Output of a DFT surrogate for materials that may not exist.

Sr₃Ir₂P [No. 15] / ML-DFT-r2SCAN / states at the Fermi level: 0.435 per eV per atom
Sr3Ba3Zn2 [Cmcm] / ML-DFT-r2SCAN / reflectance (dip in reflectance): 44.9 %
P4/nmm ZrS(001) on Pnma ScAlO3(100) / ML-r²SCAN+rVV10 / shortest distance across: 2.21 Å
Sc₃Lu₂Ag₃ [No. 193] / ML-DFT-r2SCAN / absorption of a small sphere in water (400 to 700 nm): 26.5 μm²/μm³